Task: estimate the ML-DFT (r2SCAN) result for CsLiGeO₃ [P31m].
Answer: effective mass of electrons 0.45 m₀

Task: estimate the ML-DFT (r2SCAN) result for Cs₃GaS₃ [C2/m].
Answer: effective mass of electrons 0.42 m₀

Task: estimate the ML-r2SCAN+rVV10 result for Sc₂S₂IBr [Pmm2].
Answer: effective mass of electrons 1.49 m₀

Q: What does ML-DFT (r2SCAN) give for RbMn(PHg)₃ [P2₁/c]?
A: The effective mass of electrons is 0.271 m₀.

Q: What does ML-r2SCAN+U give for Pb₂Mn₅O₁₂ [C2/m]?
A: The effective mass of electrons is 3.1 m₀.

Task: estimate the ML-DFT (r2SCAN) result for NaSr₄B₃N₆ [Im-3m].
Answer: effective mass of electrons 0.40 m₀

Task: estimate the ML-r2SCAN+rVV10 result for Cs₂NaSbI₆ [Fm-3m].
Answer: effective mass of electrons 0.38 m₀

Task: estimate the ML-r2SCAN+U result for HfTiVO₆ [P4₂nm].
Answer: effective mass of electrons 5.7 m₀

Task: estimate the ML-DFT (r2SCAN) result for LaZrSbO₆ [P-1].
Answer: effective mass of electrons 0.93 m₀

Q: What does ML-DFT (r2SCAN) give for AgCu₂InF₈ [I-4]?
A: The effective mass of electrons is 10.2 m₀.

Q: What does ML-r2SCAN+U+rVV10 give for Rb2NiO2 [P1]?
A: The effective mass of electrons is 17.6 m₀.

Task: estimate the ML-r2SCAN+rVV10 result for KAc₃GeTe₃ [R3m].
Answer: effective mass of electrons 0.40 m₀